A fitted model's guesses for possibly hypothetical materials (not simulated directly):

BaₓSr₁₋ₓTiO₃ (x = 0.5)/SrHfₓSn₁₋ₓO₃ (x = 0.75) heterostructure, pseudomorphic on CaSnO₃(001) by an ML model of a dielectric-dependent hybrid + spin-orbit coupling (remark: this method failed a lab check) -> valence band offset of the first layer with respect to the second layer 0.91 eV
amorphous Ti57Hf37Pb6 oxide by ML-r2SCAN+rVV10 (remark: a learned potential made the glass) -> tensile modulus 123 GPa
1L PtSe₂ on a CoSi₂(110) electrode by ML-r2SCAN+rVV10 with HSE06 band edges (remark: this method failed a lab check) -> n-type barrier height 0.95 eV
Sn4Se7 (C2), (20-1) surface by ML-rev-vdW-DF2 -> ionization potential 5.39 eV
1L GaS on a Re(0001) electrode by ML-r2SCAN+rVV10 -> work of separation without relaxation 1.08 J m-2
cubic ScFeZnAl (F-43m, cubic) by ML-r2SCAN meta-GGA -> modulus of elasticity in shear 53 GPa
CaₓPb₁₋ₓGeO₃ (x = 0.5)/PbTiO₃ heterostructure, pseudomorphic on AgNbO₃(001) by an ML model of a dielectric-dependent hybrid + spin-orbit coupling (remark: this method failed a lab check) -> conduction band offset of the second layer with respect to the first layer 1.05 eV
triclinic Sn₃S₅ (P-1, triclinic), Vac_{Sn} center, defect formation energy minimized over growth conditions by ML-r2SCAN with HSE06 band edges (remark: further charges may be stable) -> defect formation energy with E_F halfway between the VBM and CBM 0.82 eV
amorphous Hf₀.₆₆La₀.₂₆Zr₀.₀₈O₁.₁₄N₀.₄₉ by ML-r2SCAN with HSE06's shift (remark: a learned potential made the glass; this method failed a lab check) -> predicted Tauc gap energy E_T 3.57 eV
monoclinic Ti₄Tc₃Cu₄ (P2/m, monoclinic) by ML-r2SCAN meta-GGA -> modulus of elasticity in shear 73 GPa
orthorhombic magnesium silicon nitride (Pna2₁, orthorhombic), Sr_{N} center by ML-r2SCAN with HSE06 band edges (remark: further charges may be stable) -> (+/0) defect level above the top of the valence band 3.39 eV
monoclinic LiSi₂₁Ge₅BC₃ (Cm, monoclinic) by ML-r2SCAN meta-GGA -> predicted bandgap 0.32 eV